These calculated values have been blurred a little, so none is exact

With approximate HSE06, we obtain for Ge occupying one Ga site immediately neighbouring a single Mg atom replacing Ga in wurtzite GaN (space group P63mc) a binding energy (attraction positive) for Ge_Ga(+1) + Mg_Ga(-1) → Ge_Ga–Mg_Ga(0) of 0.62 eV. Calculations on a single Ti atom replacing Si paired with the Be_Si substitutional defect at nearest-neighbour distance in 4H-SiC with approximate HSE06 yield a transition level above valence band (-1/-2) of 1.08 eV. With approximate HSE06, we obtain for N on O's site next to interstitial Cu in alpha-Al2O3 (space group R-3c) a (+1/0) level measured from the valence band maximum of 3.12 eV. With approximate HSE06, we obtain for Si on Hf's site next to Si on Hf's site in HfSiO4 (space group I41/amd) a binding energy of the pair in charge state -2 of 3.25 eV. Calculations on substitutional Lu on the Hf site adjacent to a single C atom replacing O in monoclinic HfO2 with approximate HSE06 yield a pair binding energy at total charge -3 of -1.04 eV. Calculations on the N-on-O substitution immediately neighbouring an empty Ga lattice site in monoclinic Ga2O3 with approximate HSE06 (remark: N_O–v_Ga(+1) can rearrange into a lower defect; N_O–v_Ga can rearrange into a lower defect) yield a +1/-3 charge-state transition energy above the VBM of 2.64 eV. With approximate HSE06, we obtain for the Ga_Si-N_O complex in quartz (SiO2) (space group P3221) a thermodynamic 0/-1 level above the valence band of 3.38 eV. Calculations on Al on Zr's site next to W on Hf's site in HfZrO4 (space group Pc) (an ordered alloy) with approximate HSE06 yield a ε(-2/-3) above the valence band maximum of 5.08 eV. With approximate HSE06, we obtain for a complex of Ga substituting for Si and an extra Cr atom between lattice sites at nearest-neighbour separation in diamond cubic Si a binding energy for E_F pinned at mid-gap of 0.75 eV. Calculations on the interstitial Si atom [+2] in InP (zinc-blende) with approximate r2SCAN yield an activation energy for migration (in all three dimensions) of 0.9 eV. Calculations on a complex of Mg on the B site and a Mg atom occupying a B site in hexagonal BN with approximate HSE06 (remark: the host may rearrange around Mg_B–Mg_B(+1); Mg_B–Mg_B can rearrange into a lower defect) yield a binding energy for Mg_B(0) + Mg_B(+1) → Mg_B–Mg_B(+1) of 2.87 eV. With approximate HSE06, we obtain for a complex of an empty La lattice site and a single N atom replacing O at nearest-neighbour separation in hexagonal La2O3 an association energy for N_O(0) + v_La(-3) → N_O–v_La(-3) of 0.3 eV.